The following values are all machine-learning estimates of the named functional's results, rather than calculations or measurements. Some random noise has been added.

For the dopant segregation energy (best interface site relative to the semiconductor interior, negative if the interface is preferred) for N on a host lattice site at the Ge(110) face beneath a layer of Er3Si5 (remark: an idealized interface), the estimated r2SCAN value is -2.7 eV.
As for an extra Al atom between lattice sites at the interface between amorphous HfSiO4 and Si(001) (remark: an idealized interface; a learned potential made the glass), the segregation energy (final minus initial energy as the dopant leaves the semiconductor interior for the best interface site) with estimated r2SCAN comes out at about -2.4 eV.
Result for amorphous Zn0.7Zr0.3O1.3 on Si(001) with substitutional P on the Si site at the interface (remark: an idealized interface; a learned potential made the glass), estimated r2SCAN level, segregation energy (minimum dopant energy over interface sites minus its energy within the semiconductor): about -0.65 eV.
The value we adopt for the estimated r2SCAN interfacial segregation energy (energy at the preferred interface site, taking the semiconductor interior as zero) of IrO2 (rutile type) on Ge(001) with the S_Ge substitutional defect at the interface (remark: an idealized interface) is -3.3 eV.
In this work, the bulk-to-interface segregation energy for an interstitial B atom at the interface that Si(110) forms with Pt2Si (ThH2 type) (remark: an idealized interface) at the estimated r2SCAN level is -2.4 eV.
Note that the estimated r2SCAN dopant segregation energy for substitutional Te sitting between the Zn film and the SiGe(110) surface (remark: an idealized interface) is -1.93 eV.
With the estimated r2SCAN functional, the segregation energy (minimum dopant energy over interface sites minus its energy within the semiconductor) for the La2Ni3/Si(110) heterointerface hosting interstitial Cr (remark: an idealized interface) works out to -1.0 eV.
The entry for Al on the Si sublattice at the interface between V5Si3 and SiGe(001) (remark: an idealized interface) records the estimated r2SCAN solute segregation energy (energy with the dopant at its preferred interface site less that with it in the semiconductor) as -0.8 eV.
Density functional theory with estimated r2SCAN puts the segregation energy (dopant energy at the best interface site minus that inside the semiconductor) for interstitial Sc at the interface between TaGe2 and Si(110) (remark: an idealized interface) at about -2.5 eV.
Here the interface segregation energy for a single W interstitial at the junction of PtSn and Si(110) (remark: an idealized interface) is given by estimated r2SCAN as -1.72 eV.
The predicted minimum segregation energy (interface minus semiconductor interior, at the most favourable site) for substitutional Bi at the Si(001) face beneath a layer of LaPd3 (remark: an idealized interface), using estimated r2SCAN, is about -1.1 eV.
Evaluating the interfacial segregation energy (energy at the preferred interface site, taking the semiconductor interior as zero) for As on a host lattice site at the boundary between Si(001) and a film of ScPd2Ga (remark: an idealized interface) with estimated r2SCAN gives -0.60 eV.
Method: estimated r2SCAN; property: segregation energy (negative when the best interface site is more stable than a site inside the semiconductor); structure: Bi substituting for Si at an interface site in the TaGe2 (CrSi2 type)/Si(001) stack (remark: an idealized interface); value: about -0.8 eV.
Applied to interstitial Nb at an interface site in the Ti/Ge(110) stack (remark: an idealized interface), estimated r2SCAN gives the segregation energy as -3.8 eV.
Estimated bulk-to-interface transfer energy (dopant energy at the best interface site minus that in the semiconductor) for substitutional B in the interfacial region of amorphous PrYO3/Ge(001) (remark: an idealized interface; a learned potential made the glass) (estimated r2SCAN): about -2.1 eV.
